ML estimates for materials that may not exist:

At the ML-r2SCAN level, HfZrNbAu (space group P4mm) shows a bulk modulus of 138 GPa.